# Neural-network predictions for possibly hypothetical materials (not simulated directly)

When Cs$_8$AlI$_4$ClO$_3$ (R$\bar{3}$, #148) is calculated with ML-r2SCAN, the Debye temperature is 129 K.
We ran ML-r2SCAN on Ca$_2$Nb$_{14}$In$_6$Ga$_{22}$Fe$_7$ (P4mm, #99) and found that its Debye temperature is 372 K.
When La$_2$PtTl$_3$ (P$\bar{6}$m2, #187) is calculated with ML-r2SCAN, the Debye temperature is 166 K.
We ran ML-r2SCAN on LuIr$_2$C$_2$ (Fddd, #70) and found that its Debye temperature is 278 K.
When RaCa$_2$NiCl$_4$F$_4$ (P$\bar{1}$, #2) is calculated with ML-r2SCAN+U, the Debye temperature is 284 K.
When Ba$_2$RhCd (P2$_1$/m, #11) is calculated with ML-r2SCAN, the Debye temperature is 136 K.
When Hf$_4$ZnGaC$_2$ (P$\bar{6}$m2, #187) is calculated with ML-r2SCAN, the Debye temperature is 363 K.
When Ag$_4$ErAl$_5$ (P4/mmm) is calculated with ML-r2SCAN, the Debye temperature is 297 K.